{"formula": "Nb3Ga2Al", "sg": "Cmmm", "case": "(110) surface", "xc": "ML-r2SCAN", "work function Φ [eV]": 4.12}
{"formula": "(112)-oriented Cs2Tb6N2Te7 surface", "sg": "C2/m", "xc": "ML-r2SCAN", "H adsorption energy (r2SCAN) [eV]": -0.41}